# Neural-network predictions for known or invented materials (not simulated directly)

ML-r2SCAN with HSE06 band edges gives antimony substituting for tin in Ba4Sn3O10 (I4/mmm) (remark: further charges may be stable) a (0/-1) acceptor level above the valence band of 3.36 eV.
ML-HSE06 hybrid DFT predicts that C on P's site in Ba3PbP3 (P21/c) (remark: further charges may be stable) has a (0/-1) acceptor level above the valence band of 0.39 eV.
ML-r2SCAN+rVV10 with HSE06 band edges gives antimony substituting for tin in SnF4 (tin(IV) fluoride) (I4/mmm) (remark: further charges may be stable) a (0/-1) acceptor level above the valence band of 4.87 eV.
ML-HSE06 hybrid DFT predicts that aluminum substituting for silicon in BaSi(PO4)2 (C2/m) (remark: further charges may be stable) has a (0/-1) acceptor level above the valence band of 0.54 eV.
ML-r2SCAN with HSE06 band edges predicts that aluminum substituting for titanium in Sr6TiO8 (Fm-3m) (remark: further charges may be stable) has a (0/-1) acceptor level above the valence band of 1.27 eV.
ML-r2SCAN with HSE06 band edges gives nickel substituting for silver in K2CeAg2Se4 (C2/m) (remark: further charges may be stable) a (0/-1) acceptor level above the valence band of 1.23 eV.
ML-HSE06 hybrid DFT predicts that nitrogen substituting for oxygen in ZnSe2O5 (zinc diselenite) (Pbcn) (remark: further charges may be stable) has a (0/-1) acceptor level above the valence band of 1.14 eV.
ML-r2SCAN with HSE06 band edges gives carbon substituting for oxygen in BaAu2O4 (I41/a) (remark: further charges may be stable) a (0/-1) acceptor level above the valence band of 2.27 eV.
ML-r2SCAN with HSE06 band edges gives selenium substituting for phosphorus in NaP (sodium monophosphide) (P212121) (remark: further charges may be stable) a (0/-1) acceptor level above the valence band of 1.02 eV.
ML-r2SCAN with HSE06 band edges gives Ag on Si's site in Ag2SiSe3 (Cc) (remark: further charges may be stable) a (0/-1) acceptor level above the valence band of 0.55 eV.
ML-r2SCAN with HSE06 band edges gives a copper-on-mercury antisite in Cu2HgPS4 (I-42m) (remark: further charges may be stable) a (0/-1) acceptor level above the valence band of 0.20 eV.
ML-HSE06 hybrid DFT gives a strontium-on-beryllium antisite in SrBeSi2S6 (I4/mcm) (remark: further charges may be stable) a (0/-1) acceptor level above the valence band of 3.82 eV.
ML-DD-RSH-CAM gives nitrogen substituting for oxygen in KTaB2O6 (Pmn21) (remark: further charges may be stable) a (0/-1) acceptor level above the valence band of 3.97 eV.
ML-r2SCAN+rVV10 with HSE06 band edges predicts that carbon substituting for phosphorus in Sr3In2P4 (Pnnm) (remark: further charges may be stable) has a (0/-1) acceptor level above the valence band of 0.38 eV.
ML-DD-RSH-CAM gives the oxygen vacancy in Y2Al2As2O9 (Pbam) (remark: further charges may be stable) a (0/-1) acceptor level above the valence band of 5.41 eV.
ML-r2SCAN+rVV10 with HSE06 band edges gives rhenium substituting for molybdenum in MoTe2 (molybdenum ditelluride) (R3m) (remark: further charges may be stable) a (0/-1) acceptor level above the valence band of 1.19 eV.